ML-r²SCAN+rVV10 gives tetragonal Ni5GaTe4 in I-42m a formation energy from the elements of -0.2 eV/atom. ML-HSE06 + spin-orbit coupling predicts that the interface of InP with CdTe on CdTe(001) (remark: this method failed a lab check) has a valence band offset ΔE_v (positive if lower in CdTe) of 0.1 eV. ML-r²SCAN with HSE06 band edges gives antimony replacing selenium in hexagonal Y3CuGeSe7 in P63 (at the allowed chemical potentials that minimize its formation energy) (remark: further charges may be stable) a defect formation energy with E_F halfway between the VBM and CBM of 1.9 eV. ML-r2SCAN predicts that orthorhombic K3In(BrO3)6 in Pna21 has a high-frequency dielectric constant ε_∞ of 2.9. ML-HSE06 gives the (100) surface plane of monoclinic Ca3PtO2(GaO3)2 in C2/m (from the bulk band edges) an ionization energy of 6.0 eV. ML-HSE06 gives orthorhombic RbCe2Tl3Br14Cl2 in P212121 an estimated E_g of 1.4 eV. ML-r²SCAN+rVV10 gives orthorhombic BaLaAsO in Pmc21 a conduction-band effective mass of 0.4 m_e. ML-r2SCAN gives amorphous cobalt-tantalum-lutetium (81 at.% Co, 12 at.% Ta and 7 at.% Lu) (remark: a learned potential made the glass) an energy of formation of 0.0 eV/atom. ML-r2SCAN gives rhombohedral BaLa2Rh in R-3m a formation energy from the elements of -0.4 eV/atom. ML-r2SCAN predicts that the (1-21) surface plane of triclinic Cu2Be7O9 in P-1 (from the bulk band edges) has an ionization energy of 5.6 eV. ML-HSE06 + spin-orbit coupling gives In0.9375Ga0.0625As/Al0.25Ga0.75As0.25Sb0.75 on GaSb(001) (remark: this method failed a lab check) a valence band offset ΔE_v (positive if lower in Al0.25Ga0.75As0.25Sb0.75) of -0.4 eV. ML-r2SCAN gives orthorhombic La2Cu3Ag in Fmmm an estimated E_g of 0.0 eV.